Q: What does ML-r²SCAN+rVV10 with HSE06 band edges give for Ba on Sn's site in Ba3Sn2Se6S8 (space group Pca21) (remark: further charges may be stable)?
A: The trap level E_t − E_v (0/−) is 0.8 eV.

Task: estimate the ML-hybrid DFT (HSE06) result for the Fe(Hf) defect in ordered Hf0.875Zr0.125O2 (space group P-1, #2) (remark: further charges may be stable).
Answer: trap level E_t − E_v (0/−) 0.6 eV

Task: estimate the ML-hybrid DFT (HSE06) result for the Zn(Ti) defect in titanium dioxide (TiO2) (space group P21/c, #14) (remark: further charges may be stable).
Answer: trap level E_t − E_v (0/−) 0.6 eV

Task: estimate the ML-hybrid DFT (HSE06) result for the Cu(Ge) defect in germanium selenide (GeSe) (space group Pnma, #62) (remark: further charges may be stable).
Answer: trap level E_t − E_v (0/−) 0.2 eV